Surrogate-model predictions

Q: What does ML-predicted HSE06 give for Lu on Hf's site next to interstitial N in monoclinic HfO2?
A: The binding energy associated with Lu_Hf(-1) + N_i(-3) → Lu_Hf–N_i(-4) is -0.39 eV.